Calculated results with some random noise added

compound, symmetry, system, method, remark, result
GaN, P63mc, "diffusing Al interstitials in the +3 charge state, wurtzite", approximate r2SCAN, -, long-range migration barrier (within the (0 0 1) plane) 1.79 eV
monoclinic ZrO2, P21/c, nearest-neighbor pair of a Si atom occupying a Zr site and substitutional Nb on the Zr sublattice, approximate HSE06, some electrons of Nb_Zr–Si_Zr(-2) may be the host's own, binding energy of the -2 complex 0.12 eV
monoclinic HfO2, -, Nb-on-Hf substitution with Al at a site normally held by Hf as its nearest neighbour, approximate HSE06, -, ε(-1/-2) referenced to the valence band edge 4.05 eV
diamond cubic Si, Fd-3m, C-on-Si substitution with a single Sn atom replacing Si as its nearest neighbour, approximate HSE06, -, Fermi-level-dependent binding energy at mid-gap 0.45 eV
bixbyite Y2O3, -, nearest-neighbor pair of N replacing an O atom and Al substituting for Y, approximate HSE06, -, energy gain upon Al_Y(0) + N_O(0) → Al_Y–N_O(0) 0.5 eV
"hafnon, HfSiO4", -, nearest-neighbor pair of a Si vacancy and Ti on the Hf site, approximate HSE06, Ti_Hf–v_Si(-4) may not be converged; Ti_Hf–v_Si can rearrange into a lower defect, transition level for -3/-4 relative to the VBM 3.63 eV
SiO2, P3221, "Ga_i^+1, α-quartz", approximate r2SCAN, -, energy barrier for diffusion (excluding formation) (along [0 0 1]) 0.39 eV
4H-SiC, -, substitutional C on the Si sublattice paired with a N_i interstitial, approximate HSE06, C_Si–N_i(+2) can rearrange into a lower defect; the host may rearrange around C_Si–N_i(+2); C_Si–N_i(+1) can rearrange into a lower defect; the host may rearrange around C_Si–N_i(+1); C_Si–N_i can rearrange into a lower defect, transition level above valence band (+2/+1) 1.29 eV
"Hf0.5Zr0.5O2 in hafnia's polar orthorhombic form, with Hf and Zr in alternate (001) planes", -, single Si atom replacing Hf as a nearest neighbour of a single La atom replacing Zr, approximate HSE06, -, pair binding energy (La_Zr(-1) + Si_Hf(+1) → La_Zr–Si_Hf(0)) 0.64 eV
germanium, -, Sb_Ge-V_Ge complex, approximate HSE06, -, -1/-2 transition level relative to the CBM (downward) 0.52 eV
β-Si3N4, -, Mg_Si substitutional defect adjacent to the H interstitial, approximate HSE06, -, E_C − ε(-1/-3) 1.72 eV
YF3, Pnma, "interstitial Cr diffusion, orthorhombic, charge 0, unpaired electrons: 4", approximate r2SCAN, -, energy barrier for diffusion (excluding formation) (along [0 1 0]) 0.37 eV
InGaZnO4, P2/m, "Ca migration by the interstitial mechanism, ordered crystalline, charge +2", approximate r2SCAN, -, rate-limiting migration barrier (along [0 1 0]) 1.85 eV
α-Al2O3, -, substitutional yttrium on the aluminum sublattice next to an oxygen vacancy, approximate HSE06, -, binding energy for Y_Al(0) + v_O(0) → Y_Al–v_O(0) 0.59 eV
β-Ga2O3, -, 1NN complex of Li at a site normally held by Ga with Li on the Ga sublattice, approximate HSE06, -, binding energy of the complex formed via Li_Ga(0) + Li_Ga(0) → Li_Ga–Li_Ga(0) 1.8 eV
BN, P63/mmc, "Pd interstitial in the 0 charge state, hexagonal", approximate HSE06, -, hopping barrier for long-range diffusion (within the (0 0 1) plane) 0.29 eV
orthorhombic Si2N2O, -, P at a site normally held by Si adjacent to the F_O substitutional defect, approximate HSE06, -, complex binding energy for total charge +2 -1.38 eV